| Formula | Method | Potential step due to the interface dipole [eV] |
|---|---|---|
| film of RuAl (100) [Pm-3m] on CuBS2 (101) [I-42d] | ML-r2SCAN+rVV10 | -0.02 |